# ML estimates

Dy2Ti2O7 (space group Fd-3m) / ML-r2SCAN meta-GGA / Young's modulus 291 GPa